Machine-learning estimates, not calculations

Crystal & Symmetry & Case & Method & Result \\
\hline
4H-SiC & P63mc & As on Si's site next to Au on Si's site & ML-DFT-HSE06 & binding energy (positive if they attract) (As_Si(+1) + Au_Si(-1) → As_Si–Au_Si(0)) 0.59 eV \\
monoclinic HfO2 & P21/c & interstitial Cu next to interstitial F & surrogate DFT-HSE06 & binding energy (positive if they attract) (Fermi level at mid-gap) 0.64 eV \\